Estimates, from a fitted model

For each compound: ML-estimated fundamental band gap [eV]; ML-estimated volume modulus [gigapascals]; ML-estimated Hill shear modulus [GPa]
Li<sub>2</sub>Te<sub>0.8</sub>Se<sub>0.2</sub>S<sub>3</sub> 2.0 29.7 17.2
Cd0.72Mn0.28In2Se4 1.6 38.9 16.0
Ba<sub>0.95</sub>CuF<sub>3</sub>Mg<sub>0.05</sub>Pr 1.7 58 27.5
LiCd<sub>3</sub>AsS<sub>6</sub> 2.5 38.4 17.1
CrGdBa<sub>3</sub>S<sub>6</sub> 1.8 58 29.6
AgTlS<sub>2</sub> 1.3 45.5 13.7
Cs3AlFe3AgO8 2.3 69 27.5
BaTa6Ti3O20 1.7 157 75
Al<sub>0.93</sub>B<sub>0.07</sub>N [#186] 5.9 217 132
BaGeN<sub>2</sub> 3.3 102 44.2
Bi<sub>2</sub>SO<sub>10</sub>V<sub>2</sub> 2.3 57 35.3
Y<sub>2</sub>Ti<sub>1.25</sub>Si<sub>0.75</sub>S<sub>2</sub>O<sub>5</sub> 2.0 122 59
Mn<sub>0.62</sub>Zn<sub>0.38</sub>GeN<sub>2</sub> 2.6 167 80
ZnCa<sub>2</sub>As<sub>2</sub> 1.5 53 34.4
K2AgBiCl6 2.7 25.4 8.1
RbPS3 2.9 12.2 6.5
LiTa<sub>0.95</sub>Nb<sub>0.05</sub>O<sub>3</sub> 4.4 137 84
FePrS3 0.69 77 35.4
BaTiAs<sub>2</sub>O<sub>8</sub> 3.3 55 38.4
V<sub>3</sub>Rb<sub>2</sub>O<sub>8</sub> 0.8 36.5 17.7
Cu<sub>3</sub>TiS<sub>3.69</sub>Se<sub>0.31</sub> 1.7 54 26.7
ZnSrAsF 1.7 62 34.0
Pb<sub>0.93</sub>Ba<sub>0.07</sub>Te 0.38 40.4 23.0
TiCdSe<sub>3</sub> 0.64 53 20.8